| Formula | Symmetry | Functional | Predicted energy band gap [eV] |
|---|---|---|---|
| trigonal P$_2$Pd | P$\bar{3}$m1 | ML-r2SCAN+rVV10 | 0.00 |
| tetragonal Sr$_3$Mn$_6$Fe$_4$Sb$_2$O$_{24}$ | P4/mmm | ML-r2SCAN+U | 0.10 |